According to ML-r²SCAN+rVV10, Zr0.58Ge0.42O2 glass (remark: a learned potential made the glass) has an energy of formation of -2.84 eV/atom.